Machine-learning estimates, not calculations

[surrogate r2SCAN+rVV10] hexagonal Nb2AlC(10-10) deposited on tetragonal MgF2(100) (remark: this method failed a lab check: work of separation): work of separation = 0.65 J/m2
[surrogate r2SCAN+rVV10] cubic Fe4N(110) deposited on orthorhombic Ru2Si(010): work of separation = 4.56 J/m2
[surrogate r2SCAN+rVV10] orthorhombic GdAlO3(100) deposited on cubic ScNiBi(110): work of separation = 1.14 J/m2
[surrogate r2SCAN+rVV10] cubic Mo3Ge(111) deposited on hexagonal WC(10-10): work of separation = 4.54 J/m2
[surrogate r2SCAN+rVV10] La(111)/N-ended tungsten carbide-structured TaN(10−12) (remark: this method has passed no lab check, and failed one on pairs that react): work of separation = 3.26 J/m2
[surrogate r2SCAN+rVV10] α-Pt2Si(101) deposited on orthorhombic PtGe(011): work of separation = 2.06 J/m2
[surrogate r2SCAN+rVV10] I4/mmm TiAl3(001) on P4/mmm NbIr(101): work of separation = 4.08 J/m2
[surrogate r2SCAN+rVV10] tetragonal Cu2HgSiTe4(001) deposited on cubic NaCl(100): work of separation = 0.24 J/m2